These calculated values have been blurred a little, so none is exact

formula; system; method; location of ε(0/-1) above the valence band edge [eV]
m-HfO2; magnesium on the hafnium site paired with a Sc_Hf substitution; approximate HSE06; 0.91